Estimates, from a fitted model

# ML-estimated φ [electron-volts]; ML-estimated modulus of elasticity [gigapascals]; ML-estimated room-temperature thermal conductivity [W/(m K)]
Nb<sub>0.92</sub>Tb<sub>0.08</sub>C: 3.7, 442, 26.8
trigonal BiTeF (P3m1): 5.2, 34.3, 1.04
MoDy<sub>2</sub>: 3.2, 71, 8.0
NdTeF: 4.8, 96, 2.35
InAgZn<sub>2</sub>S<sub>4</sub>: 5.2, 64, 2.19
cesium strontium chloride (CsSrCl<sub>3</sub>): 3.7, 27.1, 1.05
Pr<sub>0.25</sub>Nd<sub>0.75</sub>B<sub>5.87</sub>: 2.9, 267, 61
BiLuO<sub>3</sub>: 4.4, 117, 1.67
Y<sub>0.32</sub>Ce<sub>0.68</sub>B<sub>6</sub>: 2.8, 274, 39.7
Bi<sub>1.75</sub>Sb<sub>0.25</sub>Te<sub>1.9</sub>Se<sub>1.1</sub>: 5.1, 49.6, 0.81
GaSiS: 5.3, 64, 13.4
CrSeS<sub>4</sub>: 5.0, 38.3, 3.02
tetragonal La<sub>1.9</sub>Sr<sub>1.1</sub>Fe<sub>2</sub>O<sub>7</sub> (I4/mmm): 4.0, 181, 3.55
K<sub>2</sub>Se<sub>0.03</sub>S<sub>0.97</sub>O<sub>4</sub>: 4.1, 36.2, 1.28
In<sub>4</sub>Ba: 3.4, 49.5, 21.3
Pd<sub>0.97</sub>Pt<sub>0.03</sub>: 5.4, 134, 66
OsNb<sub>2</sub>: 4.1, 304, 32.5
ZnPO<sub>3</sub>: 5.4, 103, 3.60
Ca4ZrN4: 2.8, 121, 3.70
Ni<sub>0.6</sub>Ru<sub>0.4</sub>S<sub>1.97</sub>: 5.2, 147, 5.8
tetragonal Si<sub>5</sub>Se<sub>3</sub> (I4/mcm): 4.8, 52, 8.5
TlBi0.7Sb0.3Te2: 4.8, 51, 0.79
GeSeS: 5.3, 29.6, 3.22
orthorhombic TiNa<sub>2</sub> (Pnma): 2.9, 15.7, 30.9
Ti<sub>0.2</sub>Zr<sub>0.8</sub>C: 4.0, 406, 30.2
Tl<sub>0.9</sub>Bi<sub>0.1</sub>: 3.9, 18.1, 17.1
HfS<sub>1.68</sub>Se<sub>0.32</sub>: 5.4, 66, 5.1
Mo<sub>2</sub>HgK<sub>4</sub>I<sub>14</sub>: 4.8, 15.5, 0.428
MgBaSeF: 3.3, 70, 3.29
Tb<sub>0.5</sub>Er<sub>0.5</sub>B<sub>6</sub>: 4.0, 258, 36.1
Ir<sub>0.06</sub>Rh<sub>0.94</sub>: 5.3, 381, 131
SiTe2S6: 5.3, 24.5, 1.49